Values estimated by a neural network for possibly hypothetical materials:

Calculations on β-cobalt(331) surface with ML-r2SCAN+rVV10 yield an E_vac − EF of 4.63 eV.
With ML-r2SCAN+rVV10, we obtain for rhombohedral MgTiO3(0001) on cubic ScAl3(111) (remark: this method failed a lab check) a work of separation W_sep of 1.12 J/m2.
With ML-r²SCAN, we obtain for La4Mg3In2B2Pd13 (No. 71) a formation energy from the elements of -0.72 eV per atom.
With ML-r²SCAN, we obtain for a-Sn0.42Zn0.34Mg0.15In0.09O1.47 (remark: a learned potential made the glass) an εs of 14.2.
Calculations on Eu4Y2V3Au(210) surface (No. 223) with ML-r2SCAN+rVV10 yield an E_vac − EF of 2.93 eV.
Calculations on the (001) surface of NbPt (P4/nmm) with ML-r²SCAN yield an E_vac − EF of 5.07 eV.
Calculations on Y3Th3NiBiAs6 (No. 141) with ML-r2SCAN+rVV10 yield an estimated bandgap of 0.00 eV.
Calculations on In0.6875Al0.3125As0.875P0.125/In0.25Al0.25Ga0.5As0.5Sb0.5, strained to GaSb (001) with ML-HSE06 with spin–orbit coupling (remark: this method failed a lab check) yield a valence band lineup (In0.6875Al0.3125As0.875P0.125 measured from In0.25Al0.25Ga0.5As0.5Sb0.5) of -0.37 eV.
With ML-r²SCAN, we obtain for Co2BeB2 (No. 127) a bulk elastic modulus of 267 GPa.
With ML-r2SCAN+rVV10, we obtain for Ba2YInTe5 (No. 36) (300 K) a lattice thermal conductivity without isotope scattering of 1.26 W/m-K.
Calculations on MnBeSbS3F25 (No. 1) with ML-PBEsol+U yield an ε_inf of 2.08.
With ML-r2SCAN+rVV10, from the Fermi surface, we obtain for KBi2 (No. 227) a mean plasma frequency of 6.94 eV.